Properties predicted by machine learning for known or invented materials

ML-RPBE run on (100) Cr2TaB4 surface (Immm) finished: adsorption energy of OH calculated with the RPBE functional = -1.1 eV
ML-r²SCAN+rVV10 with HSE06 band edges run on C2/m NbSb2(10-1) on top of P21/m In6S7(001) (remark: this method failed a lab check) finished: electron barrier height = 0.3 eV
ML-r2SCAN meta-GGA run on Si0.67La0.19Y0.14O1.84 glass (remark: a learned potential made the glass) finished: estimated band gap Eg including band-tail states = 4.6 eV
ML-r²SCAN+rVV10 run on F-43m GaN(110) on Pnma Pt2Ge3(100) (remark: this method failed a lab check) finished: work of separation = 2.1 J m⁻²